Estimated by a model fitted to DFT

Crystal, Theory, W_sep [J/m²]
PrB6(111) covered by ZrB12(111), surrogate r2SCAN+rVV10, 3
F-43m InAs(111)A on Pnma ThSe2(001), surrogate r2SCAN+rVV10, 0.9
Fm-3m Co2MnSi(111) on I4/mcm Ta5Si3(110), surrogate r2SCAN+rVV10, 4.8
ScS(100) covered by Sm(0001), surrogate r2SCAN+rVV10, 1.5